According to ML-r²SCAN with HSE06 band edges, Cl replacing S in Tm4Si2O7S3 (I41/amd, tetragonal) (at the allowed chemical potentials that minimize its formation energy) (remark: further charges may be stable) has a ΔEf(q = 0) with the Fermi energy at the VBM of 1.63 eV.
According to ML-DFT (r2SCAN), La3Y5HfZn2Rh13 (I4/mmm, tetragonal) has an interconnect figure of merit ρλ of 20.7 ×10⁻¹⁶ Ω m².